A fitted model's guesses for real and hypothetical materials (not simulated directly):

ML-DFT (r2SCAN) run on TiRuSi (P-62m) finished: interband part of Im ε(ω) at a photon energy of 0.75 eV = 25.1
ML-DFT (r2SCAN) run on cubic CuNiSb (F-43m) finished: interband part of Im ε(ω) at a photon energy of 1.25 eV = 4.19